Machine-learning estimates for possibly hypothetical materials (not first-principles results)

Formula	Symmetry	System	Theory	Formation energy E_f [eV]
Nb2O5	Pmmn	neutral Nb vacancy, Nb-rich	ML-DFT (r2SCAN)	13.17
Fe2Co5	P-1	neutral V_Co defect, μ_Co at the Co-rich limit	ML-DFT (r2SCAN)	1.86
ScPtCu2	Pmmn	neutral V_Cu defect, μ_Cu at the Cu-rich limit	ML-DFT (r2SCAN)	0.79
ZnPdP2O7	Imma	neutral O vacancy, O-rich	ML-DFT (r2SCAN)	3.52